compound  method  shortest nearest-neighbour distance across the interface [Å]
rhombohedral RbLaS2(10-14)/tetragonal Na2HgO2(001) junction  ML-r2SCAN+rVV10  2.49
cubic TaN(100) covered by TiSi$_2$(001) [Cmcm], coincidence cell 2  ML-r2SCAN+rVV10  2.11
Hf(10$\bar{1}$1) covered by tetragonal YSi$_2$(001)  ML-r2SCAN+rVV10  2.62
ThOS(001) covered by Co$_2$AlSi$_2$(01$\bar{1}$1)  ML-r2SCAN+rVV10  2.20
Pm-3m TmTl(111) on P3121 GeO2(10-11)  ML-r2SCAN+rVV10  2.10
cubic C(111) covered by ScAlN$_2$(100) [wurtzite (11-20)]  ML-r2SCAN+rVV10  1.50
ZnPtF$_6$(01$\bar{1}$2) covered by TaRuSb(110)  ML-r2SCAN+rVV10  1.92
Ba$_3$P$_2$O$_8$(0001) covered by As(0001), coincidence cell 2  ML-r2SCAN+rVV10  3.56
GaSb(110) covered by HfSe$_3$(001)  ML-r2SCAN+rVV10  3.20
Fe$_3$Si(110) covered by ZrB$_{12}$(100)  ML-r2SCAN+rVV10  2.02
SrO(100) covered by cubic CdSe(110)  ML-r2SCAN+rVV10  2.22
Si$_2$N$_2$O(100) covered by MgO$_2$H$_2$(0001)  ML-r2SCAN+rVV10  1.82
Pbca PdS2(001) on F-43m AlAs(111)A  ML-r2SCAN+rVV10  2.37
YB$_6$(111) covered by Ba$_2$TiO$_4$(001)  ML-r2SCAN+rVV10  1.61
SrO(100) covered by HfSi$_2$(021)  ML-r2SCAN+rVV10  1.74
Cu$_2$MgSiS$_4$(110) covered by BaO(100)  ML-r2SCAN+rVV10  1.87